{"compound": "monoclinic K2TlLaF8 (potassium thallium lanthanum fluoride)", "space_group": "P2/m, no. 10", "method": "ML-DFT (r2SCAN)", "electronic dielectric constant": 2.38}
{"compound": "Na2TlNbSe4", "space_group": "Fmm2", "method": "ML-r²SCAN+rVV10", "electron band mass [m0]": 1.09}
{"compound": "Mg on diamond(111)", "method": "ML-r²SCAN with HSE06 band edges", "remark": "this method failed a lab check", "Schottky barrier to the conduction band [eV]": 4.26}
{"compound": "NiS2O7", "space_group": "P-1", "system": "(111) surface", "method": "ML-DFT (r2SCAN)", "IP [eV]": 8.47}
{"compound": "P63/mmc Ti3AlC2(0001) on P42/mnm CoF2(101)", "method": "ML-r²SCAN+rVV10 with HSE06 band edges", "remark": "this method failed a lab check", "Schottky barrier to the conduction band [eV]": 2.43}
{"compound": "film of cubic ErNiSb(110) on cubic SrO(100)", "method": "ML-r²SCAN+rVV10 with HSE06 band edges", "remark": "4f levels left out", "valence band discontinuity ΔEv (positive if higher in ErNiSb) [eV]": 3.56}
{"compound": "trigonal MoO9PtSi2Zn", "space_group": "P3m1, no. 156", "method": "ML-hybrid DFT (HSE06)", "estimated energy gap [eV]": 2.11}
{"compound": "monolayer SnSe2 on ZrSiSe", "method": "ML-r²SCAN+rVV10", "work of adhesion W_adh for rigid separation [J/m²]": 0.25}